These calculated values have been blurred a little, so none is exact.

For the donor level (+/0) above E_v for the vacancy-F pair (V_La–F_O) in A-La2O3 (remark: the host may rearrange around F_O–v_La(+1); the host may rearrange around F_O–v_La(0); F_O–v_La can rearrange into a lower defect), the approximate r2SCAN meta-GGA value is about 0.18 eV.
Turning to a bilayer with SnO on top of HfS2, the approximate r2SCAN+rVV10 with HSE06 band edges conduction band lineup (SnO measured from HfS2) amounts to 2.8 eV.
If approximate r2SCAN+rVV10 with HSE06 band edges is used for a bilayer with Bi2Te2Se on top of SnS, the resulting conduction band lineup (Bi2Te2Se measured from SnS) is -1.8 eV.
For the CdTe(001)/Pd5B2 interface (remark: this method failed its lab check), we find the approximate r2SCAN with HSE06 band edges barrier height Φ_Bp to be 0.6 eV.
For F on O's site next to P on Si's site in ZrSiO4 (I41/amd), the metastable double acceptor level (-/2-) above E_v at the approximate HSE06 hybrid DFT level of theory is 4.8 eV.
Approximate r2SCAN+rVV10 with HSE06 band edges puts the valence band lineup (MgMoN2 measured from CuAlTe2) for the MgMoN2(10-10) [P6_3/mmc]/CuAlTe2(103) [I-42d] heterojunction at 0.54 eV.
The approximate r2SCAN meta-GGA value of the bulk-to-interface segregation energy ΔE_seg (Si0.25Ge0.75 bulk reference) for Ga_Ge or Ga_Si at the Ge/Si0.25Ge0.75(001) heterointerface (2D concentration of 1.59×10¹⁴ atoms per cm²) (remark: the alloy is an ordered stand-in) is about -0.10 eV.
At the approximate HSE06 hybrid DFT level, the conduction band lineup (GaP measured from Si) for the interface of GaP on Si(001) is 0.37 eV.
If you need the E_b (neutral pair from neutral constituents, > 0 is attractive) for the Si-Cl pair (Si_Al–Cl_O) in alpha-Al2O3, approximate HSE06 hybrid DFT gives about 2.6 eV.
